A fitted model's guesses:

- junction between KₓAg₁₋ₓNbO₃ (x = 0.5) and LaAlₓSc₁₋ₓO₃ (x = 0.5) on BaHf₀.₂₅Ti₀.₇₅O₃(001): an ML model of a dielectric-dependent hybrid + SOC (remark: this method failed a lab check) hole barrier from the first layer into the second 0.40 eV